## S0.55N0.32H0.13 glass (2.304 g/cm3)
ML-r2SCAN+rVV10 results
remark: a learned potential made the glass
E-modulus: 40.9 GPa

## Tb/c-BN(110) Schottky contact
ML-DFT (r2SCAN) results
areal energy density of the interface: 1.08 J m-2

## α-Al, dilute limit of Nb doping
ML-DFT (r2SCAN) results
solution enthalpy referenced to the pure solute element: -1.10 eV

## YSi2(10-10) [P6/mmm]/Rb2O(110) [Fm-3m], fit 4
ML-r2SCAN+rVV10 with HSE06 band edges results
remark: this method failed a lab check
electron injection barrier: 0.81 eV

## BaCaO2 (R-3m)
ML-DD-RSH-CAM with spin-orbit coupling results
predicted E_gap: 5.13 eV

## KMnBr3(10-10) surface (P63/mmc), from the bulk band edges
ML-r2SCAN+U+rVV10 results
VBM depth below vacuum: 5.89 eV

## Y2WN4 (Cm)
ML-DFT (r2SCAN) results
electron effective mass: 0.97 m_0

## AgGa2SbSe2 (I-4m2), Ni on Ga's site
ML-hybrid DFT (HSE06) results
remark: further charges may be stable
acceptor ionization energy (0/−): 0.06 eV

## Zr0.81Ga0.19O1.91 glass
ML-r2SCAN+rVV10 results
remark: a learned potential made the glass
E-modulus: 136 GPa

## RbTl2I3 (I4/mmm)
ML-hybrid DFT (HSE06) results
predicted E_gap: 3.21 eV

## C18H20Li2O12 (P-1)
ML-r2SCAN+rVV10 results
effective hole mass: 8.0 m_0

## Zn2Pb3 (R-3c)
ML-DFT (r2SCAN) results
formation energy: 0.14 eV atom⁻¹

## Al0.75Sc0.21Si0.04O1.52 glass
ML-r2SCAN+rVV10 results
remark: a learned potential made the glass
density (d): 3.26 g/cm^3

## RbGaHP3O10 (P2/c)
ML-DFT (r2SCAN) results
effective hole mass: 7.9 m_0

## interface of Hg0.1875Cd0.8125Te with Hg0.5625Mg0.4375Te, pseudomorphic on CdTe(001)
ML-HSE06+SOC results
remark: this method failed a lab check
barrier height for holes going from the first layer to the second layer: 0.08 eV

## amorphous Ge24Si12Te27S37
ML-r2SCAN+D3 results
remark: a learned potential made the glass
energy of formation per atom: -0.24 eV atom⁻¹

## silicon tantalum oxynitride glass (Ta/(Si+Ta) = 0.24, N/(N+O) = 0.37)
ML-hybrid DFT (HSE06) results
remark: a learned potential made the glass
predicted band gap including tail states: 3.27 eV

## Mn5Co4Sb4 (I-43m)
ML-DFT (r2SCAN) results
ħω_p: 2.52 eV

## Y5Pd2Te2 (Cmce), (101) surface
ML-DFT (r2SCAN) results
surface energy γ: 0.83 J m-2

## Co2HfSnO6 (P3)
ML-r2SCAN+U results
electron effective mass: 0.40 m_0

## HfW2O8 (C2/c), temperature: 300
ML-r2SCAN+rVV10 results
average LTC at room temperature excluding isotope scattering, from r2SCAN Boltzmann transport calculations: 3.3 W m-1 K-1

## I4/mcm W5Si3(110) on R-3m MgCN2(01-12)
ML-r2SCAN+rVV10 with HSE06 band edges results
remark: this method failed a lab check
electron injection barrier: 2.29 eV

## glassy Fe0.56Co0.19P0.18Ga0.07
ML-DFT (r2SCAN) results
remark: a learned potential made the glass
density (d): 7.44 g/cm^3

## Rb2TlInBr4 (P2/m)
ML-r2SCAN+rVV10 results
formation energy: -1.39 eV atom⁻¹

## TiCrMnC (Immm)
ML-r2SCAN, quasi-harmonic to first order results
r²SCAN orientation-averaged coefficient of linear thermal expansion at room temperature: 7.2 ppm/°C

## Ce(001) on Al2O3(100) (β-gallia structure)
ML-r2SCAN+rVV10 with HSE06 band edges results
electron injection barrier: 1.46 eV

## Ca2HfSnO6 (R3)
ML-r2SCAN+U results
effective hole mass: 4.6 m_0

## CuPd(110) on CdF2(110) (fluorite structure)
ML-r2SCAN+rVV10 results
remark: this method failed a lab check
work of separation: 1.11 J m-2

## Mg4Nb2O9 (P3c1)
ML-r2SCAN+U results
shear elastic modulus: 82 GPa

## Ge0.47Se0.38Sb0.15 glass
ML-r2SCAN+D3 results
remark: a learned potential made the glass
energy of formation per atom: -0.05 eV atom⁻¹

## ZnGe2(BO3)2 (R-3)
ML-hybrid DFT (HSE06) results
remark: without LO-TO splitting
highest phonon wavenumber at q = 0 (without LO–TO splitting): 1297 cm⁻¹

## Te0.51Ge0.24S0.2Sb0.05 glass
an ML model of a learned potential results
mass per unit volume: 4.77 g/cm^3